Output of a DFT surrogate for possibly hypothetical materials.

[ML-r2SCAN+D3] As21Sb27Se36S16 glass (remark: a learned potential made the glass): form. energy = -0.10 eV atom⁻¹
[ML-DFT-r2SCAN] amorphous Sr58Ti34Si8 oxide (remark: a learned potential made the glass): form. energy = -3.18 eV atom⁻¹
[ML-DFT-r2SCAN] amorphous Ac34Al29Ga27Ti10 oxide (remark: a learned potential made the glass): form. energy = -3.07 eV atom⁻¹
[ML-r2SCAN+D3] Ge49Si18Se21S12 glass (remark: a learned potential made the glass): form. energy = -0.10 eV atom⁻¹
[ML-DFT-r2SCAN] amorphous As80Ta20 oxide (remark: a learned potential made the glass): form. energy = -2.06 eV atom⁻¹
[ML-r2SCAN+D3] amorphous Si31Se69 (remark: a learned potential made the glass): form. energy = -0.37 eV atom⁻¹
[ML-r2SCAN+D3] As24Si11Se35Te30 glass (remark: a learned potential made the glass): form. energy = -0.06 eV atom⁻¹
[ML-r2SCAN+D3] amorphous Ge29Ga9As52S10 (remark: a learned potential made the glass): form. energy = -0.11 eV atom⁻¹
[ML-DFT-r2SCAN] 72Al2O3–17Sc2O3–11Y2O3 glass (mol%) (remark: a learned potential made the glass): form. energy = -3.29 eV atom⁻¹
[ML-DFT-r2SCAN] amorphous As56V32Al12 oxide (remark: a learned potential made the glass): form. energy = -2.21 eV atom⁻¹
[ML-r2SCAN+D3] Sb15Ga9Te66Se10 glass (remark: a learned potential made the glass): form. energy = -0.06 eV atom⁻¹
[ML-r2SCAN+D3] amorphous Sb30S63Se7 (remark: a learned potential made the glass): form. energy = -0.11 eV atom⁻¹
[ML-DFT-r2SCAN] Si0.77Al0.23O1.565N0.213 glass (remark: a learned potential made the glass): form. energy = -2.67 eV atom⁻¹
[ML-DFT-r2SCAN] 83SiO2–17TiO2 glass (mol%) (remark: a learned potential made the glass): form. energy = -2.94 eV atom⁻¹
[ML-r2SCAN+D3] Ge6Ga4Se59Te31 glass (remark: a learned potential made the glass): form. energy = -0.01 eV atom⁻¹
[ML-DFT-r2SCAN] amorphous Y41Sb38Mg21 oxynitride with 34% N (remark: a learned potential made the glass): form. energy = -2.10 eV atom⁻¹
[ML-DFT-r2SCAN] 90.1SiO2–9.9Ta2O5 glass (mol%) (remark: a learned potential made the glass): form. energy = -2.92 eV atom⁻¹
[ML-r2SCAN+D3] amorphous As42Ge9Si27Te22 (remark: a learned potential made the glass): form. energy = 0.03 eV atom⁻¹
[ML-r2SCAN+D3] As16Se72Te12 glass (remark: a learned potential made the glass): form. energy = 0.06 eV atom⁻¹
[ML-DFT-r2SCAN] TaO1.881N0.413 glass (remark: a learned potential made the glass): form. energy = -2.41 eV atom⁻¹
[ML-r2SCAN+D3] Ge25Se54S21 glass (remark: a learned potential made the glass): form. energy = -0.15 eV atom⁻¹
[ML-DFT-r2SCAN] Si0.88Ti0.08Y0.04O1.465N0.344 glass (remark: a learned potential made the glass): form. energy = -2.54 eV atom⁻¹
[ML-DFT-r2SCAN] Si0.6Al0.23Ta0.17O1.133N0.558 glass (remark: a learned potential made the glass): form. energy = -2.25 eV atom⁻¹
[ML-DFT-r2SCAN] amorphous As84Ta16 oxynitride with 35% N (remark: a learned potential made the glass): form. energy = -1.45 eV atom⁻¹